## HfNbC<sub>2</sub> in No. 166, (10-14) surface plane
an ML model of the study of adsorption in HSE06+D4 (starting from r2SCAN+rVV10's structures) results
adsorption energy of O by HSE06+D4: 0.30 eV

## ZrCuSi in No. 62, (101) surface plane
an ML model of the study of adsorption in HSE06 (starting from r2SCAN's structures) results
adsorption energy of H by HSE06: -0.95 eV

## YScSb<sub>2</sub> in No. 123, (113) surface plane
an ML model of the study of adsorption in HSE06+D4 (starting from r2SCAN's structures) results
adsorption energy of CO by HSE06+D4: -0.82 eV

## ThGaMg in P-62m, (11-21) surface
ML-DFT (r2SCAN) results
adsorption energy of F by r2SCAN: -2.91 eV

## FrSeO<sub>2</sub>Cl in No. 11, (103) surface plane
ML-RPBE results
adsorption energy of N by RPBE: 2.62 eV

## MgSc4CeNb6O24 in P-1, (010) surface
an ML model of the study of adsorption in HSE06 (starting from r2SCAN's structures) results
adsorption energy of H by HSE06: -1.10 eV

## CaZr20Nb6Fe27 in Fm-3m, (210) surface
ML-RPBE results
adsorption energy of H by RPBE: -0.85 eV

## Mn4Ca3 in I4/mmm, (103) surface
ML-DFT (r2SCAN) results
adsorption energy of F by r2SCAN: -3.08 eV

## La<sub>4</sub>SiO<sub>2</sub> in No. 71, (001) surface plane
ML-RPBE results
adsorption energy of OOH by RPBE: 1.43 eV

## LaNi<sub>7</sub>Rh<sub>56</sub> in No. 225, (111) surface plane
ML-RPBE results
adsorption energy of H by RPBE: -0.55 eV

## ordered Cd<sub>0.25</sub>Zn<sub>0.75</sub>S in No. 215, (100) surface plane
an ML model of the study of adsorption in HSE06 (starting from r2SCAN's structures) results
adsorption energy of CO by HSE06: -0.11 eV

## Ti<sub>8</sub>InCoAgSb<sub>3</sub> in No. 62, (100) surface plane
ML-DFT (r2SCAN) results
adsorption energy of Cl by r2SCAN: -2.84 eV

## Ca<sub>3</sub>RhGe<sub>3</sub> in No. 12, (010) surface plane
ML-RPBE results
adsorption energy of N by RPBE: -0.21 eV

## SrNb<sub>4</sub>O<sub>6</sub> in No. 123, (118) surface plane
an ML model of the study of adsorption in HSE06 (starting from r2SCAN's structures) results
adsorption energy of H by HSE06: -0.95 eV

## Ge2Si5As in P-3m1, (01-14) surface
ML-RPBE results
adsorption energy of Cl by RPBE: -1.22 eV

## ScIrSe in No. 61, (001) surface plane
ML-RPBE results
adsorption energy of H by RPBE: -0.42 eV